Mn2FeSiN (space group P4/mmm) was studied in ML-r²SCAN, where its imaginary part of the interband dielectric function at 1.25 eV equals 26.5.